Compound & Method & Remark & Electron barrier from the first layer into the second [eV] \\
\hline
junction between KTaO$_3$ and CaZr$_x$Ti$_{1-x}$O$_3$ (x = 0.75) grown on SrTiO$_3$(001) & an ML model of a dielectric-dependent hybrid + spin-orbit coupling & this method failed a lab check & 1.15 \\
junction between β-Al$_{0.75}$In$_{0.5}$Ga$_{0.75}$O$_3$ and β-(Al$_x$Ga$_{1-x}$)$_2$O$_3$ (x = 0.625) grown on β-Al$_{0.75}$Ga$_{1.25}$O$_3$(−201) & an ML model of a dielectric-dependent hybrid + spin-orbit coupling & this method failed a lab check & 0.97 \\
β-AlGaO3/β-In0.25Ga1.75O3 on β-Al0.75Ga1.25O3(−201) & an ML model of a dielectric-dependent hybrid + spin-orbit coupling & this method failed a lab check & -0.97 \\
LaLuO3/NaTaO3 on BaSn0.5Ge0.5O3(001) & an ML model of a dielectric-dependent hybrid + spin-orbit coupling & this method failed a lab check & -2.87 \\